Estimated by a model fitted to DFT

1. MoP (10-11)/MgB2 (0001) junction: surrogate r2SCAN+rVV10 work of separation W_sep 4.28 J/m2
2. ThOS (001)/Rh2S3 (010) junction: surrogate r2SCAN+rVV10 work of separation W_sep 0.59 J/m2
3. Cu3Ge (100)/GdAlO3 (110) junction: surrogate r2SCAN+rVV10 (remark: this method failed a lab check: work of separation) work of separation W_sep 0.78 J/m2
4. P4/mbm Nb3B2(111) on C2/m HgCdO2(11-1): surrogate r2SCAN+rVV10 (remark: this method failed a lab check: work of separation) work of separation W_sep 3.86 J/m2
5. P63mc CdSe(0001)A on Immm CsS(010): surrogate r2SCAN+rVV10 work of separation W_sep 0.38 J/m2
6. Fd-3m Y2Ti2O7(110) on Pm-3m CsBr(110): surrogate r2SCAN+rVV10 work of separation W_sep 0.45 J/m2
7. cubic GeTe (110)/Sr3BiN (110) junction: surrogate r2SCAN+rVV10 work of separation W_sep 0.8 J/m2
8. R-3m TlErS2(0001) on C2/c LaNbO4(22-1): surrogate r2SCAN+rVV10 work of separation W_sep 0.31 J/m2